{"formula": "MoB (001) (I4_1/amd)/TiW (111) (Fd-3m) [bcc (111)] interface", "xc": "ML-r2SCAN+rVV10", "remark": "this method failed a lab check", "separation work [J m⁻²]": 5.04}
{"formula": "Ta3AlC2 (0001) (P6_3/mmc)/MoTe2 (0001) (P6_3/mmc) interface", "xc": "ML-r2SCAN+rVV10", "remark": "this method failed a lab check", "separation work [J m⁻²]": 1.67}
{"formula": "P-4m2 HgCdTe2(112) [zincblende (110)] on 6H SiC(0001)B", "xc": "ML-r2SCAN+rVV10", "remark": "this method failed a lab check", "separation work [J m⁻²]": 1.59}
{"formula": "TiAl3 (001) (I4/mmm)/CuAl (11-2) (C2/m) interface", "xc": "ML-r2SCAN+rVV10", "remark": "this method failed a lab check", "separation work [J m⁻²]": 3.10}
{"formula": "ThNi2 (10-10) (P6/mmm)/Cu2CdGeSe4 (001) (I-42m) interface", "xc": "ML-r2SCAN+rVV10", "remark": "this method failed a lab check", "separation work [J m⁻²]": 2.69}
{"formula": "CuTe (001) (Pmmn)/GeAsSe (001) (Pnna) interface", "xc": "ML-r2SCAN+rVV10", "remark": "this method failed a lab check", "separation work [J m⁻²]": 0.25}
{"formula": "NbC (100) (Fm-3m)/PbTiO3 (100) (Pm-3m) interface, lattice match 2", "xc": "ML-r2SCAN+rVV10", "remark": "this method failed a lab check", "separation work [J m⁻²]": 1.54}
{"formula": "Pnma PtSi(101) on F-43m CdSe(100)", "xc": "ML-r2SCAN+rVV10", "remark": "this method failed a lab check", "separation work [J m⁻²]": 1.21}
{"formula": "Im-3m Nb(110) on Amm2 BaTiO3(010)", "xc": "ML-r2SCAN+rVV10", "remark": "this method failed a lab check", "separation work [J m⁻²]": 2.06}
{"formula": "BaS (100) (Fm-3m)/Rh (110) (Fm-3m) interface", "xc": "ML-r2SCAN+rVV10", "remark": "this method failed a lab check", "separation work [J m⁻²]": 1.73}
{"formula": "SrP (10-10) (P-62m)/B (10-11) (R-3m) interface", "xc": "ML-r2SCAN+rVV10", "remark": "this method failed a lab check", "separation work [J m⁻²]": 2.52}
{"formula": "Pm-3m LuPd(111) on P6/mmm CoSn(10-10)", "xc": "ML-r2SCAN+rVV10", "remark": "this method failed a lab check", "separation work [J m⁻²]": 2.95}
{"formula": "Sc2Se3 (001) (Fddd)/PbSe (110) (Fm-3m) interface", "xc": "ML-r2SCAN+rVV10", "remark": "this method failed a lab check", "separation work [J m⁻²]": 0.65}
{"formula": "Rh (100) (Fm-3m)/SiS2 (010) (Ibam) interface", "xc": "ML-r2SCAN+rVV10", "remark": "this method failed a lab check", "separation work [J m⁻²]": 1.88}
{"formula": "LiZn (110) (Fd-3m)/Ta2GaC (0001) (P6_3/mmc) interface, lattice match 2", "xc": "ML-r2SCAN+rVV10", "remark": "this method failed a lab check", "separation work [J m⁻²]": 3.18}
{"formula": "BaMg2As2 (10-11) (P-3m1)/Gd2BiO2 (001) (I4/mmm) interface", "xc": "ML-r2SCAN+rVV10", "remark": "this method failed a lab check", "separation work [J m⁻²]": 1.35}
{"formula": "AlInAs2 (100) (P-4m2) [zincblende (110)]/Y2BiO2 (101) (I4/mmm) interface", "xc": "ML-r2SCAN+rVV10", "remark": "this method failed a lab check", "separation work [J m⁻²]": 1.02}
{"formula": "P6/mmm VB2(10-12) on P212121 BeO2H2(001)", "xc": "ML-r2SCAN+rVV10", "remark": "this method failed a lab check", "separation work [J m⁻²]": 1.32}
{"formula": "AgAlTe2 (101) (I-42d)/InSe (0001) (P6_3/mmc) interface", "xc": "ML-r2SCAN+rVV10", "remark": "this method failed a lab check", "separation work [J m⁻²]": 0.17}
{"formula": "F-43m GaN(100) on I-42d CuAlTe2(001)", "xc": "ML-r2SCAN+rVV10", "remark": "this method failed a lab check", "separation work [J m⁻²]": 3.21}
{"formula": "Rh (110) (Fm-3m)/Cu2GeS3 (010) (Cc) interface", "xc": "ML-r2SCAN+rVV10", "remark": "this method failed a lab check", "separation work [J m⁻²]": 2.99}
{"formula": "GdGaO3 (100) (Pnma)/YOF (01-12) (R-3m) interface", "xc": "ML-r2SCAN+rVV10", "remark": "this method failed a lab check", "separation work [J m⁻²]": 1.50}
{"formula": "MoGe2 (100) (Pnma)/B4C (010) (Cm) interface", "xc": "ML-r2SCAN+rVV10", "remark": "this method failed a lab check", "separation work [J m⁻²]": 3.24}
{"formula": "ZnGeP2 (110) (I-42d)/LiZnP (110) (F-43m) interface", "xc": "ML-r2SCAN+rVV10", "remark": "this method failed a lab check", "separation work [J m⁻²]": 1.60}
{"formula": "Al4C3 (0001) (R-3m)/CuInSe2 (101) (I-42d) interface", "xc": "ML-r2SCAN+rVV10", "remark": "this method failed a lab check", "separation work [J m⁻²]": 0.51}
{"formula": "P63/mcm Ta5N6(10-12) on Cmc21 Si2Sb2O(100), fit 2", "xc": "ML-r2SCAN+rVV10", "remark": "this method failed a lab check", "separation work [J m⁻²]": 1.87}
{"formula": "Si (111) (Fd-3m)/NdS (100) (Fm-3m) interface", "xc": "ML-r2SCAN+rVV10", "remark": "this method failed a lab check", "separation work [J m⁻²]": 1.82}
{"formula": "Pnma SrNbO3(010) on Pm-3m LaZn(111)", "xc": "ML-r2SCAN+rVV10", "remark": "this method failed a lab check", "separation work [J m⁻²]": 2.42}
{"formula": "LaCuO3 (10-14) (R-3c)/MoP2 (010) (Cmc2_1) interface", "xc": "ML-r2SCAN+rVV10", "remark": "this method failed a lab check", "separation work [J m⁻²]": 2.71}
{"formula": "Na2S5 (110) (Pnma)/Ba2ZrO4 (001) (I4/mmm) interface", "xc": "ML-r2SCAN+rVV10", "remark": "this method failed a lab check", "separation work [J m⁻²]": 0.37}
{"formula": "LuIr2 (100) (Fd-3m)/CaF2 (111) (Fm-3m) interface", "xc": "ML-r2SCAN+rVV10", "remark": "this method failed a lab check", "separation work [J m⁻²]": 0.96}
{"formula": "Ti (0001) (P6_3/mmc)/CaCN2 (11-20) (R-3m) interface, lattice match 2", "xc": "ML-r2SCAN+rVV10", "remark": "this method failed a lab check", "separation work [J m⁻²]": 1.66}